Learned estimates of DFT results for real and hypothetical materials (not simulated directly)

ML-r²SCAN+rVV10 gives melt-quenched amorphous BaAlLaOx (Ba:Al:La = 60:30:10) (remark: a learned potential made the glass) a mass density (ρ) of 5.08 g/cm^3.
ML-r²SCAN+rVV10 predicts that melt-quenched amorphous Ge–Si–Sb–Se (20 at.% Ge, 26 at.% Si, 9 at.% Sb and 45 at.% Se) (remark: a learned potential made the glass) has a mass density (ρ) of 4.07 g/cm^3.
ML-r²SCAN+rVV10 gives melt-quenched amorphous Zr-Hf-Ba-O-N (cation ratio Zr:Hf:Ba = 54:38:8, N/(N+O) = 0.42) (remark: a learned potential made the glass) a mass density (ρ) of 7.11 g/cm^3.
ML-r2SCAN predicts that a-Ti–Zr–Cu (66 at.% Ti, 26 at.% Zr and 8 at.% Cu) (remark: a learned potential made the glass) has a mass density (ρ) of 5.45 g/cm^3.
ML-r²SCAN+rVV10 predicts that melt-quenched amorphous BSiZrOx (B:Si:Zr = 46:43:11) (remark: a learned potential made the glass) has a mass density (ρ) of 2.38 g/cm^3.
ML-r2SCAN predicts that amorphous Fe81B12Cr7 (remark: a learned potential made the glass) has a mass density (ρ) of 7.40 g/cm^3.
ML-r²SCAN+rVV10 predicts that amorphous Si59Sr24B17 oxynitride with 37% N (remark: a learned potential made the glass) has a mass density (ρ) of 3.07 g/cm^3.
ML-r²SCAN+rVV10 gives melt-quenched amorphous SiMgZrOx (Si:Mg:Zr = 66:20:14) (remark: a learned potential made the glass) a mass density (ρ) of 2.87 g/cm^3.